Machine-learning estimates for known or invented materials (not first-principles results).

F-43m ZrCoBi(110) on C2/c BiTaO4(11-1) by ML-r2SCAN+rVV10 => interface dipole 0.68 eV
Mg₂RuF₆ (P4₂/mnm, tetragonal) by ML-r²SCAN => polaron binding energy for electrons 299 meV
Ni₂Ag₃Sb (P4/mmm, tetragonal) by ML-r²SCAN => absorption cross section per unit volume of a small sphere in water from 700 to 1350 nm 4.97 μm²/μm³
Mg₃Rh₂Zn₄ (C2/m, monoclinic) by ML-r²SCAN => lightness in the CIE L*a*b* color space 77.8